Learned estimates of DFT results for real and hypothetical materials

We ran ML-r2SCAN on NaPuTa2O8 (space group I-4) and found that its electron effective mass m* is 12.0 mₑ.

When ordered In0.5Al0.5N(110) surface (space group Pna21) is calculated with ML-r²SCAN+rVV10, the surface energy γ is 2.16 J/m².